Estimates for ideal, clean interfaces

formula	theory	remark	W_sep [J m⁻²]
Sb2Te (0001) [P-3m1]/AuZn (110) [Pm-3m] stack	estimated r2SCAN+rVV10	-	0.81
YbHg (110) [Pm-3m]/LaAlO3 (11-20) [R-3c] stack	estimated r2SCAN+rVV10	this method failed a lab check: work of separation	1.48
interface between Pb (111) and LaAlO3 (11−20) (rhombohedral perovskite type)	estimated r2SCAN+rVV10	this method failed a lab check: a work of adhesion's change between two substrates	0.48
CoSn (0001) [P6/mmm]/Hf2S (10-10) [P63/mmc] stack	estimated r2SCAN+rVV10	-	3.05
interface between W (110) and MgF2 (110) (rutile type)	estimated r2SCAN+rVV10	this method failed a lab check: a work of adhesion's change between two substrates	0.78
P63/mmc Cr2AlC(0001) on R-3 BiI3(01-12)	estimated r2SCAN+rVV10	this method failed a lab check: work of separation	2.05
ErNiSb (110) [F-43m]/CuInTe2 (110) [I-42d] stack	estimated r2SCAN+rVV10	-	1.58
P63mc MoN(10-10) on Fm-3m KH(100)	estimated r2SCAN+rVV10	this method failed a lab check: work of separation	1.01
Pm-3m YbIn(110) on Fm-3m YB12(111)	estimated r2SCAN+rVV10	-	3.49
AgAlTe2 (110) [I-42d]/ScNiBi (110) [F-43m] stack	estimated r2SCAN+rVV10	-	1.53
Ir3Si (101) [I4/mcm]/MgAg (110) [Pm-3m] stack	estimated r2SCAN+rVV10	-	3.38
interface between CuAu (101) and Sr2TiO4 (001) (K2NiF4 type)	estimated r2SCAN+rVV10	this method failed a lab check: a work of adhesion's change between two substrates	0.89
InPS4 (100) [I-4]/Mg2NF (001) [I41/amd] stack	estimated r2SCAN+rVV10	-	0.32
Pm-3m RuAl(100) on P63/m Si3N4(10-10)	estimated r2SCAN+rVV10	this method failed a lab check: work of separation	3.72
TaN (10-10) [P-6m2]/VB2 (10-11) [P6/mmm] stack	estimated r2SCAN+rVV10	-	2.18
ZnSnF6 (01-12) [R-3]/Sr2Si (001) [Pnma] stack	estimated r2SCAN+rVV10	-	2.33
Pt (100) [Fm-3m]/CrSb (10-10) [P63/mmc] stack	estimated r2SCAN+rVV10	-	3.49
LiZn (110) [Fd-3m]/PbSe (100) [Fm-3m] stack	estimated r2SCAN+rVV10	this method failed a lab check: work of separation	1.05
Ta2Ni (110) [I4/mcm]/Nb3Sn (111) [Pm-3n] stack	estimated r2SCAN+rVV10	-	4.54
NbAs (001) [I41md]/Pd13Te3 (100) [Fd-3m] stack	estimated r2SCAN+rVV10	-	3.7
MnPS3 (001) [C2/m]/Li2Te (111) [Fm-3m] stack	estimated r2SCAN+rVV10	-	0.27
C2 Ni5Ge3(100) on P-4m2 InGaSb2(100) [zincblende (110)]	estimated r2SCAN+rVV10	this method failed a lab check: work of separation	1.88
Ce(001) on NaF(110) (rock salt structure)	estimated r2SCAN+rVV10	this method failed a lab check: a work of adhesion's change between two substrates	0.76
Pmmn Ag3Sn(001) on Fm-3m HoTe(100)	estimated r2SCAN+rVV10	-	1.17